# Predictions of a model fitted to DFT for real and hypothetical materials

Compound, Space group, Case, Theory, Mean electron effective mass [m_e]
PtRb2O2, I4/mmm, -, ML-r2SCAN+rVV10, 19.4
RhTaO4, P2, -, "ML-r2SCAN, without spin-orbit coupling, over all directions", 1.52
ordered K4Sb1.5As0.5Pt, Pca21, -, ML-r2SCAN+rVV10, 0.78
OsTl2Cs2O4, C2/m, -, ML-r2SCAN+rVV10, 2.42
Ba3SbP, C2/m, -, ML-r2SCAN+rVV10, 0.63
C16H14N4O6, P21/c, -, ML-r2SCAN+rVV10, 6.3
RbH2SeI, Pmma, -, ML-r2SCAN+rVV10, 0.38
K3BiSb2O6, P-3m1, -, ML-r2SCAN, 0.43
Ga4SiC4, P63mc, -, "ML-HSE06 with spin-orbit coupling where it matters, over all directions", 0.31
VNaKCl2F4, P21/m, -, ML-r2SCAN+U+rVV10, 22.8
Cd5Cr3K6Cl25, R-3, -, ML-r2SCAN+U, 10.5
MnCuO2, Pna21, -, ML-r2SCAN+U, 1.05
Bi5La4Si4O22, P-1, -, ML-r2SCAN+U, 6.0
Rb2LiBO4, R-3m, -, ML-r2SCAN+U, 1.04
RePWClO3, Pmmn, -, ML-r2SCAN+U+rVV10, 1.43
Zn4CaRb8K2F20, I4/mmm, -, ML-r2SCAN, 0.55
UBi3Rb3S8, R-3m, -, ML-r2SCAN+rVV10, 6.8
ZnSrOS, P63mc, -, "ML-HSE06 with spin-orbit coupling where it matters, over all directions", 0.28
HfIn2Sr3O8, P-3m1, -, ML-r2SCAN, 0.42
olivine InLiGeO4, -, carriers: electrons, ML-HSE06 with spin-orbit coupling where it matters, 0.36
Sr3PbCl4F4, R-3, -, ML-r2SCAN, 1.63
WCuRa2O6, I4/mmm, -, ML-r2SCAN, 4.1
C16H16FSbO3, P21, -, ML-r2SCAN+rVV10, 6.1
GaMgON, R3m, -, "ML-HSE06 with spin-orbit coupling where it matters, over all directions", 0.268